Machine-learning estimates, not calculations

We ran ML-HSE06 on O at a site normally held by F directly beside an extra Cr atom between lattice sites in fluorite CaF2 and found that its binding energy (Fermi level at the conduction band's bottom) is -0.19 eV.
We ran surrogate HSE06 on substitutional Ga on the Si site next to Te substituting for O in zircon, ZrSiO4 (remark: shallow levels aren't counted) and found that its thermodynamic +5/+3 level above the valence band is 0.44 eV.
We ran ML-predicted HSE06 on a complex of manganese substituting for hafnium and niobium substituting for hafnium in monoclinic HfO2 (remark: shallow levels aren't counted) and found that its CBM-referenced depth of ε(-2/-3) is 0.74 eV.
We ran ML-predicted r2SCAN on the Ge interstitial with charge +4 in bixbyite In2O3 and found that its hopping barrier for long-range diffusion is 1.48 eV.
We ran ML-r2SCAN on Ag on interstitial sites carrying total charge 0 in α-Al2O3 and found that its kinetic barrier to long-range diffusion is 1.36 eV.
We ran ML-predicted HSE06 on one Be atom in place of a host Al atom in the first coordination shell of the C_i defect in wurtzite AlN (remark: shallow levels aren't counted) and found that its 0/-1 thermodynamic level (from VBM) is 3.24 eV.
We ran ML-HSE06 on the As_N-N_Si pair in Si2N2O (Cmc21) (remark: shallow levels aren't counted) and found that its depth of the +2/+1 level below the CBM is 6.17 eV.
We ran ML-HSE06 on lithium at a hafnium site next to a Si_Hf substitution in HfZrO4 (Pc) (an ordered alloy) and found that its neutral-state association energy is 1.26 eV.
We ran estimated r2SCAN on mobile interstitial Ti carrying total charge 0 in WSe2 (bulk 2H) and found that its migration energy is 1.49 eV.
When Si on S's site next to Y on W's site in 2H-WS2 (P63/mmc) is calculated with estimated HSE06, the neutral-state association energy is 0.97 eV.
When substitutional Ta on the Zr sublattice beside Mn replacing a Zr atom in monoclinic ZrO2 is calculated with ML-predicted HSE06 (remark: shallow levels aren't counted), the location of ε(+1/0) above the valence band edge is 1.77 eV.
When the 1NN complex of the C_O substitutional defect with the H_i defect in anatase (TiO2) is calculated with surrogate HSE06 (remark: shallow levels aren't counted), the position of the +1/-1 level above the VBM is 3.15 eV.
When the Br interstitial in the -1 charge state in AlAs (zinc-blende) is calculated with surrogate HSE06, the kinetic barrier to long-range diffusion is 1.14 eV.
When a complex of one Mn atom in an interstitial position and one N atom in place of a host O atom at nearest-neighbour separation in wurtzite ZnO (P63mc) is calculated with ML-predicted HSE06, the energy gain upon N_O(-1) + Mn_i(+1) → N_O–Mn_i(0) is 1.16 eV.
We ran estimated HSE06 on a vacancy on the gallium site beside sulfur replacing a phosphorus atom in zinc-blende GaP (F-43m) (remark: shallow levels aren't counted) and found that its 0/-1 level, VBM-referenced is 0.49 eV.
We ran ML-predicted r2SCAN on P(i) [-1] in ZnSe (F-43m) (zinc-blende) and found that its migration barrier is 0.81 eV.